Estimates for ideal, clean interfaces

When W2B(101) with a TiN(001) overlayer is calculated with surrogate r²SCAN+rVV10 (remark: this method has passed no lab check, and failed one on pairs that react), the separation work is 2.7 J m⁻².
We ran surrogate r²SCAN+rVV10 on I4/mcm Cr5B3(112) on P-3m1 Tm2O2S(0001) (remark: this method failed a lab check: work of separation) and found that its ideal work of separation (W_sep) is 2.6 J m⁻².